Estimated by a model fitted to DFT

Q: What does surrogate HSE06 give for an O interstitial beside Lu in place of one Hf atom in monoclinic HfO2?
A: The binding energy (positive if they attract) (between neutral defects) is 1.04 eV.

Task: estimate the estimated HSE06 result for the P_In substitutional defect in the first coordination shell of interstitial Cl in bixbyite In2O3.
Answer: Fermi-level-dependent binding energy at the conduction band's bottom 1.15 eV

Task: estimate the ML-estimated HSE06 result for an indium atom occupying a zirconium site next to substitutional titanium on the zirconium sublattice in monoclinic ZrO2.
Answer: complex binding energy with E_F at the conduction band's bottom -0.23 eV

Q: What does ML-HSE06 give for the 1NN complex of a single Ta atom replacing Al with a single P atom replacing Al in θ-Al2O3 in C2/m?
A: The binding energy (positive if they attract) (between neutral defects) is 1.15 eV.

Q: What does surrogate r2SCAN give for the Mo interstitial [+2] in C in Fd-3m (diamond-cubic)?
A: The migration barrier is 3.34 eV.

Q: What does ML-predicted HSE06 give for P on C's site next to Ta on C's site in 4H-SiC (remark: shallow levels aren't counted)?
A: The transition level above valence band (+2/+1) is 2.32 eV.